Estimates, from a fitted model

For each compound: ML-estimated lattice thermal conductivity [W m⁻¹ K⁻¹]; ML-estimated formation enthalpy [eV per atom]; ML-estimated thermal expansion coefficient [ppm/K]
RuSi0.2N2Te0.8 is 11 0.09 7.1
BaSb2O (Im-3) is 1.2 -1.4 16.3
CaZn2Bi2 is 1.9 -0.40 16.0
In2SnTe4 is 0.63 -0.36 16.0
LiTlS2 is 3.1 -0.72 12.0
CeCuSeO is 2.6 -2.2 14.1
Mg0.08Sc0.92N is 16 -2.1 8.8
RuSb2Ge is 3.0 -0.25 10.9
Rb4SnBi6 is 0.38 -0.39 27.7
La2Cu9P7Rh3 is 2.4 -0.62 13.7
Gd2Cr2C3 is 11 -0.40 8.4
Sr0.048Eu0.912Fe4Sb11.94 is 1.6 -0.22 13.4
ordered Rb0.5Li0.5S2 is 1.0 -0.79 30.9
Er2PbSe4 is 1.4 -1.6 12.4
NbCo0.9Rh0.1Sn is 7.2 -0.33 8.6
Ca2Cu6Sb5 is 1.8 -0.36 17.0
Ta0.81Co0.7Fe0.3Sb is 2.8 -0.28 9.8
Zn0.82Mn0.18Te is 4.9 -0.58 8.3
Sr5Ga2Sb6 is 1.0 -0.9 15.5
Hf2Al3Ni is 8 -0.59 10.0
RhSiSb6 is 2.3 -0.21 11.6
Pr0.9Ru0.05Fe3.95Sb12 is 1.3 -0.21 13.2
TiSeO (P-3m1) is 3.5 -2.2 14.4
AgCa0.8SbSr0.2 is 1.0 -0.72 19.1
HoHS is 9 -1.7 11.7
Cu0.89InCd0.11S2 is 3.8 -0.61 8.9
CrTe2Ag is 0.51 -0.32 11.4
FeGeTe3 (R-3) is 1.7 -0.18 13.5
SnP7Au3 is 3.7 -0.13 9.3
AgSb2 is 1.0 0.01 16.4
Lu3Al12Tc2Sb3Pd3 is 3.4 -0.68 11.1
Al5P1.3Zr0.7 is 4.0 -0.40 12.9